Surrogate-model predictions for real and hypothetical materials (not simulated directly):

Calculations on the Mo_Sb + Sb_Mo antisite pair in tetragonal MoSb2O6 (P42/mnm) (charge: 0) with ML-r2SCAN+U yield a total energy change on exchanging the positions of two nearby atoms of 0.31 eV.

With ML-DFT (r2SCAN), we obtain for the Ge_Ni + Ni_Ge antisite pair in triclinic Ta2NiGe (P-1) (charge: 0) a total energy change on exchanging the positions of two nearby atoms of 1.42 eV.

Calculations on As and Rb on each other's sites in Rb2TlAsO3 (C2) (charge: 0) with ML-DFT (r2SCAN) yield a total energy change on exchanging the positions of two nearby atoms of 3.21 eV.

With ML-DFT (r2SCAN), we obtain for the Ni_Zr + Zr_Ni antisite pair in monoclinic NiZrSi2O7 (C2) (charge: 0) a total energy change on exchanging the positions of two nearby atoms of 1.55 eV.

Calculations on Ir and Fe on each other's sites in Fe3Ir (Pm-3n) (charge: 0) with ML-DFT (r2SCAN) yield a total energy change on exchanging the positions of two nearby atoms of 0.41 eV.

Calculations on the Cu_Ti + Ti_Cu antisite pair in tetragonal Ti2Cu (I4/mmm) (charge: 0) with ML-DFT (r2SCAN) yield a total energy change on exchanging the positions of two nearby atoms of 1.73 eV.

Calculations on the Nb_Al + Al_Nb antisite pair in tetragonal NbTcAl (P4/nmm) (charge: 0) with ML-DFT (r2SCAN) yield a total energy change on exchanging the positions of two nearby atoms of 1.53 eV.

Calculations on the Sn_Th + Th_Sn antisite pair in hexagonal ThSn2 (P6/mmm) (charge: 0) with ML-DFT (r2SCAN) yield a total energy change on exchanging the positions of two nearby atoms of 2.61 eV.

Calculations on the Sr_Ga + Ga_Sr antisite pair in orthorhombic SrCaGa (Pnma) (charge: 0) with ML-DFT (r2SCAN) yield a total energy change on exchanging the positions of two nearby atoms of 1.88 eV.

Calculations on the Ga_Co + Co_Ga antisite pair in tetragonal KCo4Ga5 (P4/nmm) (charge: 0) with ML-r2SCAN+rVV10 yield a total energy change on exchanging the positions of two nearby atoms of 1.36 eV.

Calculations on the Mo_Mg + Mg_Mo antisite pair in tetragonal MgMoO4 (magnesium molybdate) (I41md) (charge: 0) with ML-DFT (r2SCAN) yield a total energy change on exchanging the positions of two nearby atoms of 1.97 eV.

Calculations on the Cd_Ru + Ru_Cd antisite pair in monoclinic Cd2RuO4 (P21/c) (charge: 0) with ML-DFT (r2SCAN) yield a total energy change on exchanging the positions of two nearby atoms of 2.11 eV.

Calculations on the Bi_In + In_Bi antisite pair in rhombohedral CsIn4Bi3 (R-3c) (charge: 0) with ML-r2SCAN+rVV10 yield a total energy change on exchanging the positions of two nearby atoms of 0.46 eV.

Calculations on the Cd_La + La_Cd antisite pair in tetragonal CdLa2Cu2O6 (I4/mmm) (charge: 0) with ML-DFT (r2SCAN) yield a total energy change on exchanging the positions of two nearby atoms of 1.70 eV.

With ML-DFT (r2SCAN), we obtain for the P_Bi + Bi_P antisite pair in cubic NaLi5Ga24Bi3P23 (F-43m) (charge: 0) a total energy change on exchanging the positions of two nearby atoms of -0.33 eV.

With ML-DFT (r2SCAN), we obtain for the Se_Cd + Cd_Se antisite pair in monoclinic Cd2SeO5 (C2/c) (charge: 0) a total energy change on exchanging the positions of two nearby atoms of 2.83 eV.